Surrogate-model predictions

## rock salt titanium nitride, diffusion of N-site Si via N vacancies
estimated DFT-r2SCAN results
migration barrier: 4.03 eV

## β-gallium oxide, interstitial B (B_i) diffusion, 1+ charge state
ML-DFT-r2SCAN results
migration barrier: 1.36 eV

## Mo in Im-3m, Sc migration by the vacancy mechanism, bcc, on Mo's site, paired with a vacancy of Mo
estimated DFT-r2SCAN results
migration barrier: 1.53 eV

## zircon-type hafnium silicate, interstitial Fe (Fe_i) diffusion, 4+ charge state
surrogate DFT-r2SCAN results
migration barrier: 0.9 eV

## 3C-silicon carbide, diffusion of Si-site Mo via Si vacancies, 3+ charge state
ML-estimated DFT-r2SCAN results
migration barrier: 5.61 eV

## diamond-cubic germanium, diffusion of Ge-site Se via Ge vacancies, 2- charge state
surrogate DFT-HSE06 results
migration barrier: 1.33 eV

## GaSb in F-43m, Si migration by the vacancy mechanism, zinc-blende, on Ga's site, paired with a vacancy of Ga, charge 0
surrogate DFT-HSE06 results
migration barrier: 1.74 eV

## zinc blende aluminum arsenide, interstitial W (W_i) diffusion, 1+ charge state
surrogate DFT-r2SCAN results
migration barrier: 1.36 eV